{"formula": "LaHfMgZn", "sg": "P63/mmc", "xc": "ML-DFT (r2SCAN)", "Debye characteristic temperature [K]": 245}
{"formula": "orthorhombic Zn2Ga5Y", "sg": "Immm", "xc": "ML-DFT (r2SCAN)", "Debye characteristic temperature [K]": 234}
{"formula": "cubic RbFe4Sb12", "sg": "Im-3", "xc": "ML-DFT (r2SCAN)", "Debye characteristic temperature [K]": 298}
{"formula": "orthorhombic ZrIrGe", "sg": "Pnma", "xc": "ML-DFT (r2SCAN)", "Debye characteristic temperature [K]": 373}